Al (111)/B-terminated AlB2 (0001) by ML-r2SCAN+rVV10 (remark: this method failed a lab check) → ideal work of separation 2.4 J/m^2